SrZn2P2(0001)/InPO4(010) | ML-r²SCAN+rVV10 (remark: this method failed a lab check) | ideal work of separation 0.7 J/m2
Cr3Co3B4 (#38) | ML-DFT-r2SCAN | G-modulus 171 GPa
Ga0.5625Al0.4375As/In0.1875Al0.8125As0.25P0.625Sb0.125 interface, (110) orientation, at the in-plane lattice constant of GaAs | ML-HSE06 with spin–orbit coupling (remark: this method failed a lab check) | conduction band offset Ec(In0.1875Al0.8125As0.25P0.625Sb0.125) − Ec(Al0.4375Ga0.5625As) -0.3 eV
NiMn2O8 (C2/m) | ML-r²SCAN+U+rVV10 | formation energy per atom -1.0 eV/atom
bcc Al, dilute solid solution of palladium | ML-DFT-r2SCAN | solution energy relative to the elemental solute -1.6 eV
crystalline WZrC2 on amorphous HfSiO4 | ML-DFT-r2SCAN (remark: a learned potential made the glass) | unrelaxed interfacial separation energy per unit area 1.3 J/m2
(010) SrPt2Al3 surface (#12) | ML-DFT-r2SCAN | adsorption energy E_ads of S at the r2SCAN level -2.5 eV
crystalline HfAl gate electrode on amorphous HfO2, with 7 O/nm² at the interface | ML-DFT-r2SCAN (remark: a learned potential made the glass; this method failed a lab check) | WF_eff 3.6 eV
CuSO3 (P21/m) | ML-r²SCAN+rVV10 | formation energy per atom -1.1 eV/atom
Sn0.09375Ge0.90625/GaAs interface, (001) orientation, at the in-plane lattice constant of GaAs | ML-HSE06 with spin–orbit coupling (remark: this method failed a lab check) | valence band offset Ev(Ge0.90625Sn0.09375) − Ev(GaAs) 0.8 eV
Be31ZnC16 (#217), sulfur at an interstitial site | an ML model of the study of a defect (r²SCAN, against HSE06's band edges) (remark: further charges may be stable) | defect formation energy (DFE) with EF at the center of the band gap, under defect-favoring growth conditions 7.4 eV
CsTlCuCl4 (#11) | ML-DFT-r2SCAN | bulk modulus 14 GPa
Pt3Sn(111) on a BaWO4(001) substrate | ML-r²SCAN+rVV10 with HSE06 band edges | n-type Schottky barrier 2.6 eV
Cs2Ba4MgCuS4Br5 (#2) | ML-DFT-r2SCAN | predicted band gap Eg 2.4 eV
K7BaSbTe3 (#71), potassium vacancy defect | ML-DFT-HSE06 (remark: further charges may be stable) | acceptor ionization energy (0/1−) 0.5 eV
Li2BiLa3O8 (#212) | ML-r²SCAN+U | predicted band gap Eg 2.6 eV
Rh/AlN(0001) interface | ML-r²SCAN with HSE06 band edges (remark: this method failed a lab check) | n-type Schottky barrier 3.3 eV
TbHg(110)/WC(10-11) | ML-r²SCAN+rVV10 (remark: this method failed a lab check) | ideal work of separation 3.1 J/m2
Ti5Ni2ZnC5 (#216) | ML-DFT-PBEsol | G-modulus 126 GPa
crystalline Mo3Pd gate electrode on amorphous Al2O3, with 2 O/nm² at the interface | ML-DFT-r2SCAN (remark: a learned potential made the glass; this method failed a lab check) | WF_eff 4.4 eV
Hf21Sc2Co28Si14Ge15 (#11) | ML-DFT-r2SCAN | bulk modulus 177 GPa
SrCa2Be6Al3P9 (#173) | ML-GW (G0W0@r²SCAN) | predicted band gap Eg 1.7 eV
(110) V2C surface (#44) | ML-DFT-r2SCAN | work function φ 3.7 eV
non-crystalline Te57Mg37S6 | ML-DFT-r2SCAN (remark: a learned potential made the glass) | dielectric constant κ (static) 15